Estimates, from a fitted model

compound | ML-estimated Debye temperature [kelvins]
V0.11Ta0.89 = 252
EuMnP2 = 310
Sc3Ga3Pb2Se2O17 = 374
La3Pt1.5Ni0.5B2N2.9 = 294
Ti0.7Zr0.3N0.97Se0.01 = 742
CsAlSi = 243
VOF = 507
SmRu2B2 = 357